Predictions of a model fitted to DFT for possibly hypothetical materials (not calculations)

Calculations on the (021) face of orthorhombic HgTl₄S₅ [Pmmn, no. 59] with ML-r2SCAN yield an ionization potential (IP) of 5.04 eV.
With ML-r2SCAN, we obtain for the (010) surface of SnSiAlPN4 [Pc] an ionization potential (IP) of 4.96 eV.
With ML-r2SCAN+rVV10, we obtain for the (100) face of monoclinic AgVO₄H₂ [C2/c, no. 15] an ionization potential (IP) of 5.75 eV.
With ML-r2SCAN+rVV10, we obtain for the (211) surface of Mg2HgCdS4 [Pc] an ionization potential (IP) of 6.39 eV.